# A fitted model's guesses for possibly hypothetical materials

* NiFeMnF6 (nickel iron manganese fluoride) (P42nm, tetragonal): ML-r²SCAN+U predicted bandgap 2.83 eV
* Ti-Ga-Fe-Mo compound Ti8Ga3FeMo4 (P4/mmm, tetragonal): ML-r2SCAN predicted bandgap 0.00 eV
* Li-Al compound LiAl5 (P6/mmm, hexagonal): ML-r2SCAN predicted bandgap 0.00 eV
* Li2ZnF4 (C2): ML-r2SCAN predicted bandgap 5.79 eV